Within ML-r2SCAN+rVV10 with HSE06 band edges, an Al-for-Sn substitution (Al_Sn) in Cd1 P2 Sn1 (space group I-42d) (at the allowed chemical potentials that minimize its formation energy) (remark: further charges may be stable) is found to have an energy of defect formation with the Fermi level at the gap centre of 0.4 eV.
Within ML-r2SCAN+rVV10 with HSE06 band edges, a N-for-Te substitution (N_Te) in Cs2 Te3 (space group Cmc21) (at the allowed chemical potentials that minimize its formation energy) (remark: further charges may be stable) is found to have an energy of defect formation with the Fermi level at the gap centre of 3.8 eV.
Ca on Pt's site in C8H16CuN8Pt (space group P-1) was studied in an ML model of the study of a defect (r2SCAN, against HSE06's band edges, with one trapped carrier's self-interaction removed) (remark: further charges may be stable), where its formation energy of the defect with the Fermi level at mid-gap, under growth conditions that favour it equals 2.9 eV.
A S vacancy defect (Vac_S) in Cs1 Rb1 S4 Sm1 Y1 (space group Pmma) (at the allowed chemical potentials that minimize its formation energy) was studied in ML-r2SCAN+rVV10 with HSE06 band edges (remark: further charges may be stable), where its energy of defect formation with the Fermi level at the gap centre equals -0.3 eV.
Within an ML model of the study of a defect (r2SCAN, against HSE06's band edges, with one trapped carrier's self-interaction removed), an Yb-for-Ca substitution (Yb_Ca) in Ca3 Sn1 Te4 (space group Cmmm) (remark: further charges may be stable) is found to have a formation energy of the defect with the Fermi level at mid-gap, under growth conditions that favour it of 0.1 eV.
Within ML-r2SCAN+rVV10 with HSE06 band edges, In on Al's site in K3AlAs2 (space group P-1) (in the growth that favours it most) (remark: further charges may be stable) is found to have an energy of defect formation with the Fermi level at the gap centre of -0.1 eV.
Interstitial H in ZnTiO3 (space group R-3) was studied in an ML model of the study of a defect (r2SCAN, against HSE06's band edges) (remark: further charges may be stable), where its formation energy of the defect with the Fermi level at mid-gap, under growth conditions that favour it equals 0.4 eV.
Within an ML model of the study of a defect (r2SCAN, against HSE06's band edges), As on S's site in Cu2TiS3 (space group Cmc21) (remark: further charges may be stable) is found to have a formation energy of the defect with the Fermi level at mid-gap, under growth conditions that favour it of 1.0 eV.
Within ML-r2SCAN with HSE06 band edges, a Pt-for-Te substitution (Pt_Te) in Ir2 Sb4 Sn1 Te1 (space group Pnnm) (at the allowed chemical potentials that minimize its formation energy) (remark: further charges may be stable) is found to have an energy of defect formation with the Fermi level at the gap centre of 2.1 eV.
Within ML-r2SCAN with HSE06 band edges, Te on Zn's site in Zn5Te4Se (space group P3m1) (in the growth that favours it most) (remark: further charges may be stable) is found to have an energy of defect formation with the Fermi level at the gap centre of 1.8 eV.
Within an ML model of the study of a defect (r2SCAN+rVV10, against HSE06's band edges), interstitial F in NaTcCl4 (space group P-1) (remark: further charges may be stable) is found to have a formation energy of the defect with the Fermi level at mid-gap, under growth conditions that favour it of 1.4 eV.
A Bi-for-Se substitution (Bi_Se) in Cu1 Se2 Sn1 Te1 Y1 (space group P63mc) (at the allowed chemical potentials that minimize its formation energy) was studied in ML-r2SCAN with HSE06 band edges (remark: further charges may be stable), where its energy of defect formation with the Fermi level at the gap centre equals 1.0 eV.
An O-for-F substitution (O_F) in Al1 F3 (space group Cmcm) (at the allowed chemical potentials that minimize its formation energy) was studied in ML-r2SCAN with HSE06 band edges (remark: further charges may be stable), where its energy of defect formation with the Fermi level at the gap centre equals 1.8 eV.
A H interstitial (H_i) in Cu2 O4 Sn1 (space group P4122) (at the allowed chemical potentials that minimize its formation energy) was studied in ML-r2SCAN with HSE06 band edges (remark: further charges may be stable), where its energy of defect formation with the Fermi level at the gap centre equals 0.5 eV.
A Si-on-Cd antisite (Si_Cd) in Cd1 Co2 S4 Si1 (space group Pmn21) (at the allowed chemical potentials that minimize its formation energy) was studied in ML-r2SCAN with HSE06 band edges (remark: further charges may be stable), where its energy of defect formation with the Fermi level at the gap centre equals 2.0 eV.
An Y-for-Si substitution (Y_Si) in Cs1 Ga1 Si7 Te12 (space group P1) was studied in an ML model of the study of a defect (r2SCAN+rVV10, against HSE06's band edges) (remark: further charges may be stable), where its formation energy of the defect with the Fermi level at mid-gap, under growth conditions that favour it equals 2.1 eV.
Within ML-r2SCAN+rVV10 with HSE06 band edges, a Br-for-S substitution (Br_S) in ordered CdSe0.2S0.8 (space group R3m) (at the allowed chemical potentials that minimize its formation energy) (remark: further charges may be stable) is found to have an energy of defect formation with the Fermi level at the gap centre of -0.2 eV.
A H interstitial (H_i) in Cs1 Er1 Se3 Zn1 (space group Cmcm) (at the allowed chemical potentials that minimize its formation energy) was studied in ML-r2SCAN+rVV10 with HSE06 band edges (remark: further charges may be stable), where its energy of defect formation with the Fermi level at the gap centre equals 2.0 eV.
Within an ML model of the study of a defect (r2SCAN+rVV10, against HSE06's band edges), a H interstitial (H_i) in Ag1 Cd1 In1 Se3 (space group Cm) (remark: further charges may be stable) is found to have a formation energy of the defect with the Fermi level at mid-gap, under growth conditions that favour it of 1.2 eV.
An Al-for-Zn substitution (Al_Zn) in ordered Mg0.8Zn0.2S (space group R3m) was studied in an ML model of the study of a defect (r2SCAN+rVV10, against HSE06's band edges, with one trapped carrier's self-interaction removed) (remark: further charges may be stable), where its formation energy of the defect with the Fermi level at mid-gap, under growth conditions that favour it equals -0.5 eV.
Within an ML model of the study of a defect (r2SCAN, against HSE06's band edges), Sn on P's site in BaP2 (space group P43212) (remark: further charges may be stable) is found to have a formation energy of the defect with the Fermi level at mid-gap, under growth conditions that favour it of 1.3 eV.
Within ML-r2SCAN with HSE06 band edges, P on As's site in MgGeAsP (space group Cc) (in the growth that favours it most) (remark: further charges may be stable) is found to have an energy of defect formation with the Fermi level at the gap centre of 0.0 eV.
Within ML-r2SCAN with HSE06 band edges, a Sn-for-Ga substitution (Sn_Ga) in tetragonal double perovskite Sr2GaSbO6 (at the allowed chemical potentials that minimize its formation energy) (remark: further charges may be stable) is found to have an energy of defect formation with the Fermi level at the gap centre of -0.8 eV.
Ir on N's site in Al3O3N (space group R-3m) (in the growth that favours it most) was studied in ML-r2SCAN with HSE06 band edges (remark: further charges may be stable), where its energy of defect formation with the Fermi level at the gap centre equals 5.4 eV.